Estimated by a model fitted to DFT

| formula | theory | work of separation [J/m2] |
|---|---|---|
| fluorite-type PtIn2(111)/fluorite-type PrH2(110) junction | surrogate r²SCAN+rVV10 | 1.47 |
| cubic YPd3(110)/cubic LuRh2(100) junction | surrogate r²SCAN+rVV10 | 3.65 |
| cubic V3Sn(110)/tetragonal Ta3B2(100) junction | surrogate r²SCAN+rVV10 | 6.17 |
| P-6m2 NbN(10-10) on Pm-3n W(111) | surrogate r²SCAN+rVV10 | 4.09 |